Estimates, from a fitted model

Columns: ML-estimated highest optical phonon frequency [THz]; ML-estimated characteristic Debye temperature [K]; ML-estimated bulk modulus [GPa]; ML-estimated thermal conductivity [W/m·K]
Ce₂SeOTe₄ = 9.47 191 53 8.1
Cs₂AgNdBr₆ = 5.49 136 21.3 0.331
Na₆Zn₈S₁₁ = 11.1 305 43.0 1.90
SrIn₂Si₂ = 9.45 285 55 4.43
Ni₃In₂Ge₃O₁₂ = 24.4 498 173 5.5
BFeOF₄ = 39.0 403 37.5 4.07
Li₄Sr₃As₄ = 11.0 311 45.4 2.63
Er₂Cd₂O₅ (No. 33) = 18.5 335 133 2.92
TiFeBi₀.₈₇Sm₀.₁₃PbO₆ = 21.3 328 97 1.63
YbSi₆ = 14.2 441 100 13.6
BiTi₅S₈ = 11.8 336 75 1.23
ScSbTeSe₂ = 7.69 200 38.1 1.07
Ca₃.₇₉Ce₀.₂₁Bi₃ (No. 220) = 5.86 184 41.9 0.76
Rb₃NbS₄ = 13.4 167 18.1 0.99
PtCO₄ = 44.8 308 53 13.2
Eu₂GeCl₂ = 6.64 194 28.8 1.36
Cs₃ZnH₅ = 36.5 167 10.8 1.28
AsCoO4 = 27.8 409 61 7.2
Hf₀.₇₉Zr₀.₂₁SiO₄ = 30.8 627 241 9.6
Ta₁.₆₅Fe₀.₃₅P = 13.2 367 238 6.7
CaAl₃ = 9.76 462 59 49.7
TaAlNi₂S₆ = 14.7 305 52 2.34
NdNaGe2 = 7.23 272 52 9.1
BaSn₀.₈₈Sb₀.₁₂O₃ = 22.2 487 162 4.95